formula, method, interface dipole potential [eV]
As2Te3(100)/cubic CuI(110), ML-r2SCAN+rVV10, -0.6
Y5Si3(10-10)/ZnTe(110), ML-r2SCAN+rVV10, -1.4
Au(111)/Cu2SiS3(010), ML-r2SCAN+rVV10, 0.1
PbSe(100)/Cu2O(110), ML-r2SCAN+rVV10, -0.4